* GaV2Ru (Immm), Ga and V on each other's sites, charge: 0: ML-r²SCAN energy to exchange two nearby atoms 1.13 eV
* bilayer InCrSO₆: ML-r²SCAN+rVV10 (remark: this method failed a lab check) work of separation 0.456 J/m²
* ScLiGe (P4/nmm): ML-r²SCAN plasma energy in r2SCAN 1.34 eV
* (31-1)-oriented monoclinic Mg₅O₃₆SnV₁₂ surface (C2/m), from the bulk band edges: ML-HSE ionization potential 7.31 eV